Estimates, from a fitted model

For each compound: ML-estimated bandgap [eV]; ML-estimated electronic dielectric constant
LiCdAs: 0.60, 11.0
Er2NiO4: 3.26, 4.33
rhombohedral GePb2O4 (space group R-3): 3.23, 4.45
CuIn0.38Ga0.62S2: 1.97, 6.6
orthorhombic Cs1.92Rb0.08Cd3Te4 (space group Ibam): 2.44, 5.7
RbEuBr3: 2.96, 2.75
RbTm7S11: 2.23, 5.5
cubic Ar0.94Hg0.06 (space group Fm-3m): 10.65, 2.23
Ag0.03Ca0.97Sb2S6: 1.64, 7.6
Al1.8Cr0.2Se3: 2.27, 5.5
Zn0.89Cd0.11C: 1.82, 7.4
cubic Na1.8Rb0.2S (space group Fm-3m): 2.83, 3.27
Cs2SnI5.29Br0.71: 1.27, 4.65
KBi3Se5: 0.48, 15.0
Sr2ScI6Cl: 3.13, 3.77
Al0.88Ga0.12P: 2.47, 7.5
cubic Ba1.77La0.001Sn0.229O3 (space group Pm-3m): 3.21, 3.63
TlBiP1.96N0.04O6: 3.39, 3.65
K0.92Rb0.08SrPS4: 3.84, 4.05
CsCdFeSe3: 1.28, 5.4
Bi2Cd4I3: 1.54, 8.8
Na2In2GeO6: 3.69, 3.01
Zn0.365Ga0.2265Ca0.2265S: 3.29, 5.3
Cd0.48Mn0.32In2.1Ag0.1Te4: 0.88, 8.8
Cd4OSe3: 1.56, 6.2
Ca3BiO: 1.02, 8.8
monoclinic TaBi(GeO4)2 (space group P21/c): 3.47, 4.50
Pb3SeCl3Br: 2.51, 6.5
K2LaAs2O7 (space group C2/m): 5.00, 2.94
Ba2GdInSe4.75S0.25: 2.32, 6.0
LiGa0.8In0.2Te2: 1.91, 6.5
GdLiMo2O8 (space group I41/amd): 3.89, 3.95